Estimates, from a fitted model

# ML-estimated band-gap energy [eV]; ML-estimated atomic volume [Å³]; ML-estimated thermal conductivity [W/mK]; ML-estimated bulk modulus B [gigapascals]; ML-estimated highest zone-centre phonon frequency [cm⁻¹]
AlCsS2O6 | 6.4, 15.70, 2.09, 32.8, 1091
ordered Bi2Te1.75Se1.25 | 0.24, 31.6, 1.07, 39.7, 152
EuKSiTe4 | 1.2, 34.9, 0.77, 19.0, 354
AlSbO3 | 3.8, 13.90, 8.5, 42.4, 790
Ag0.5K1.5HgBr4 | 2.5, 32.7, 0.332, 17.8, 216
CeNaO3 | 3.2, 14.13, 3.75, 90, 608
PdRb4P2S8 | 2.1, 28.4, 0.91, 17.0, 648
YB(SbS4)2 | 2.0, 23.4, 1.26, 30.0, 757
CaMg1.2Zn0.8N2 | 2.6, 13.08, 5.6, 109, 592
TiCdSe3 | 0.64, 23.3, 0.90, 53, 281
OPb2S | 1.1, 23.0, 1.69, 35.3, 327
Sn0.9Pd0.1O2 | 3.3, 11.75, 28.8, 209, 793
Cs2O6TeW | 3.8, 18.96, 0.90, 31.5, 935
PdRb2N2 | 1.3, 22.8, 2.24, 30.8, 1132
BiIn15Cs4S26 | 2.3, 25.7, 0.90, 34.9, 375
PrNbS4 | 1.5, 22.2, 1.25, 75, 416